MgS₀.₅₆₂₅Se₀.₄₃₇₅–GaAs heterointerface on a (110) GaAs substrate; ML-HSE06+SOC (remark: this method failed a lab check); conduction band offset E_c(GaAs) − E_c(MgS₀.₅₆₂₅Se₀.₄₃₇₅) -0.5 eV
Zn0.0625Cd0.9375Te/In0.625Ga0.375As0.5Sb0.5 on Zn0.5625Cd0.4375Te(001); ML-HSE06+SOC (remark: this method failed a lab check); conduction band offset E_c(In₀.₆₂₅Ga₀.₃₇₅As₀.₅Sb₀.₅) − E_c(Zn₀.₀₆₂₅Cd₀.₉₃₇₅Te) -0.8 eV
Si₀.₅Ge₀.₅–Si₀.₇₁₈₇₅Ge₀.₂₈₁₂₅ heterointerface on a (001) Si₀.₂₅Ge₀.₇₅ substrate; ML-HSE06+SOC (remark: this method failed a lab check); conduction band offset E_c(Si₀.₇₁₈₇₅Ge₀.₂₈₁₂₅) − E_c(Si₀.₅Ge₀.₅) -0.2 eV
Al₀.₆₂₅Ga₀.₃₇₅As–Si₀.₅Ge₀.₅ heterointerface on a (001) Si substrate; ML-HSE06+SOC (remark: this method failed a lab check); conduction band offset E_c(Si₀.₅Ge₀.₅) − E_c(Al₀.₆₂₅Ga₀.₃₇₅As) -0.1 eV
Si0.8125Ge0.1875/Si0.28125Ge0.59375Sn0.125 on Si(110); ML-HSE06+SOC (remark: this method failed a lab check); conduction band offset E_c(Si₀.₂₈₁₂₅Ge₀.₅₉₃₇₅Sn₀.₁₂₅) − E_c(Si₀.₈₁₂₅Ge₀.₁₈₇₅) -0.2 eV
Si₀.₇₁₈₇₅Ge₀.₂₈₁₂₅–Si₀.₀₃₁₂₅Ge₀.₉₆₈₇₅ heterointerface on a (001) Ge substrate; ML-HSE06+SOC (remark: this method failed a lab check); conduction band offset E_c(Si₀.₀₃₁₂₅Ge₀.₉₆₈₇₅) − E_c(Si₀.₇₁₈₇₅Ge₀.₂₈₁₂₅) 0.6 eV
In₀.₆₂₅Ga₀.₃₇₅As₀.₂₅P₀.₇₅–Zn₀.₇₅Mg₀.₂₅S₀.₅Se₀.₃₁₂₅Te₀.₁₈₇₅ heterointerface on a (001) In₀.₇₅Al₀.₂₅As substrate; ML-HSE06+SOC (remark: this method failed a lab check); conduction band offset E_c(Zn₀.₇₅Mg₀.₂₅S₀.₅Se₀.₃₁₂₅Te₀.₁₈₇₅) − E_c(In₀.₆₂₅Ga₀.₃₇₅As₀.₂₅P₀.₇₅) 0.5 eV
In₀.₀₆₂₅Al₀.₄₃₇₅Ga₀.₅As–Zn₀.₀₆₂₅Cd₀.₃₁₂₅Mg₀.₆₂₅Se heterointerface on a (001) InP substrate; ML-HSE06+SOC (remark: this method failed a lab check); conduction band offset E_c(Zn₀.₀₆₂₅Cd₀.₃₁₂₅Mg₀.₆₂₅Se) − E_c(In₀.₀₆₂₅Al₀.₄₃₇₅Ga₀.₅As) -0.1 eV